crystal	method	remark	dielectric constant κ (static)
amorphous Sb54Te46 oxide	ML-r2SCAN	a learned potential made the glass	18.2
melt-quenched amorphous Si₂₃.₃Ge₇.₃Ca₄.₂O₆₅.₃	ML-r2SCAN	a learned potential made the glass	5.35
melt-quenched amorphous Ca₁₅.₉Ge₁₃W₇.₂O₆₃.₈	ML-r2SCAN	a learned potential made the glass	10.6
amorphous Nb37Sn33Ga18Sb12 oxide	ML-r2SCAN	a learned potential made the glass	15.9
melt-quenched amorphous Si₂₂.₅Sr₁₆.₃O₆₁.₂	ML-r2SCAN	a learned potential made the glass	8.3
amorphous Si86Ca10Al4 oxynitride with 23% N	ML-r2SCAN	a learned potential made the glass	5.94
melt-quenched amorphous gallium-germanium-selenium-sulfur (9 at.% Ga, 21 at.% Ge, 46 at.% Se and 24 at.% S)	ML-r2SCAN	a learned potential made the glass	8.3
melt-quenched amorphous Ta₂₆.₃₅B₂.₀₅Ti₀.₈₈O₇₀.₇₂	ML-r2SCAN	a learned potential made the glass	18.3
melt-quenched amorphous indium-silicon-arsenic-selenium (25 at.% In, 26 at.% Si, 7 at.% As and 42 at.% Se)	ML-r2SCAN	a learned potential made the glass	16.2
melt-quenched amorphous Y₁₆.₉Al₁₄.₃Hf₁₃.₄O₁₉.₄N₃₆.₁	ML-r2SCAN	a learned potential made the glass	19.0
melt-quenched amorphous zirconium-tellurium (16 at.% Zr and 84 at.% Te)	ML-r2SCAN	a learned potential made the glass	30.3
melt-quenched amorphous In₂₂.₈La₁₇.₂O₆₀	ML-r2SCAN	a learned potential made the glass	20.0
melt-quenched amorphous aluminum-silicon-antimony-tellurium (22 at.% Al, 7 at.% Si, 5 at.% Sb and 66 at.% Te)	ML-r2SCAN	a learned potential made the glass	15.4
melt-quenched amorphous indium-germanium-selenium-sulfur (18 at.% In, 3 at.% Ge, 19 at.% Se and 60 at.% S)	ML-r2SCAN	a learned potential made the glass	11.0
melt-quenched amorphous barium-germanium-selenium (11 at.% Ba, 30 at.% Ge and 59 at.% Se)	ML-r2SCAN	a learned potential made the glass	11.2
amorphous Si38Hf38Fe24 oxide	ML-r2SCAN	a learned potential made the glass	10.3